A fitted model's guesses for possibly hypothetical materials (not calculations).

Within ML-r2SCAN meta-GGA, the TiAl/diamond(110) interface is found to have a γ_int of 2.66 J/m².